Surrogate-model predictions

Crystal  Space group  Case  Theory  Migration barrier [eV]
SnO  P4/nmm  Co migration by the interstitial mechanism, tetragonal, charge +1  surrogate r²SCAN  0.72